Al2O3 with a Cd3Pd metal gate, with 4.5 O/nm² at the interface; ML-r²SCAN (remark: a learned potential made the glass); rigid work of separation: 2.7 J/m²
CaLa2SiN(112) (space group P4/mmm); an ML model of the study of adsorption in HSE06+D4 (starting from r2SCAN's structures); energy of adsorption of OH from the D4-corrected HSE06 hybrid functional: -2.6 eV
SrAg2S2(0001) (space group P-3m1), from the bulk band edges; ML-HSE; ionization potential (IP): 5.5 eV
LiScHfS4 (space group Imma); ML-r²SCAN; ε∞: 6.1
Sr3In2As4 (space group Pnnm), carbon replacing arsenic (C(As)); ML-HSE (remark: further charges may be stable); (0/-) acceptor level above the valence band: 0.2 eV
CaB4S7 (space group Pmn21), dysprosium replacing calcium (Dy(Ca)); ML-DD-RSH-CAM (remark: further charges may be stable; 4f levels left out); (+/0) donor level above the valence band: 3.2 eV
monolayer SnSe on TaSe2; ML-r2SCAN+rVV10; unrelaxed W_sep: 0.4 J/m²
CoCrF6 (space group R-3); ML-r2SCAN+U; hole effective mass: 11 m₀
ScNi5Pd2(116) (space group I4/mmm); ML-r²SCAN; γ_surf: 1.9 J/m²
RuP2 (010) (Pnnm)/AlNbO4 (110) (C2/m) stack; ML-r2SCAN+rVV10 with HSE06 band edges; band offset VBM(RuP2) − VBM(AlNbO4): 2.6 eV
Ba3SrCr12Ge8 (space group I4/mmm); ML-r²SCAN; shear modulus: 34 GPa
FeMnPtTa (space group Pmm2); ML-r²SCAN; plasma energy ħω_p: 3.7 eV